Surrogate-model predictions

Within ML-predicted r2SCAN+rVV10, Ti₅Te₄(100) [I4/m] covered by TiSb₂(110) [I4/mcm] is found to have a work of separation of 1.1 J/m². Within ML-predicted r2SCAN+rVV10, Pca21 HfO2(210) on C2/c SnNb2O6(100) is found to have a work of separation of 1 J/m². Within ML-predicted r2SCAN+rVV10, P42/nmc HfO2(100) on P21 HfZrO4(001) [ferroelectric hafnia (100)] is found to have a work of separation of 2.2 J/m². AlInP₂(112) [P4̄m2] [zincblende (110)] covered by LaTaO₄(100) [P2₁/c] was studied in ML-predicted r2SCAN+rVV10, where its work of separation equals 1.2 J/m². B(011̄2) [R3̄m] covered by CaSO₄(010) [Cmcm] was studied in ML-predicted r2SCAN+rVV10, where its work of separation equals 0.9 J/m². Within ML-predicted r2SCAN+rVV10, Fddd TiGe2(001) on Im-3m K(111) is found to have a work of separation of 0.9 J/m². Within ML-predicted r2SCAN+rVV10, InBO₃(101̄4) [R3̄c] covered by FeBO₃(0001) [R3̄c] is found to have a work of separation of 0.7 J/m². Pa-3 RuSe2(100) on Pm-3m SrTiO3(100) was studied in ML-predicted r2SCAN+rVV10, where its work of separation equals 0.6 J/m². Within ML-predicted r2SCAN+rVV10, P63/mmc Ti(10-10) on I4/mmm Sr4As2O(001) (remark: this method failed a lab check: work of separation) is found to have a work of separation of 1.8 J/m². Fd-3m TiW(111) [bcc (111)] on P6322 Ni3N(0001) was studied in ML-predicted r2SCAN+rVV10, where its work of separation equals 5.8 J/m². SrAg₅(101̄0) [P6/mmm] covered by Hf(101̄1) [P6₃/mmc] was studied in ML-predicted r2SCAN+rVV10, where its work of separation equals 2.7 J/m². Within ML-predicted r2SCAN+rVV10, Nb₃Ge(111) [Pm3̄n] covered by NbIr(101) [P4/mmm] is found to have a work of separation of 4 J/m². Ti₂C(111) [Fd3̄m] covered by Cu₃Al(100) [Pmmn] was studied in ML-predicted r2SCAN+rVV10, where its work of separation equals 4.1 J/m². InP(111)A [F4̄3m] covered by CaMg₂As₂(0001) [P3̄m1] was studied in ML-predicted r2SCAN+rVV10, where its work of separation equals 1.1 J/m². YSi₂(001) [I4₁/amd] covered by V₈N(100) [P4₂/mnm] was studied in ML-predicted r2SCAN+rVV10, where its work of separation equals 4 J/m². K₂PtS₂(011) [Immm] covered by PbS(100) [Fm3̄m] was studied in ML-predicted r2SCAN+rVV10, where its work of separation equals 0.4 J/m².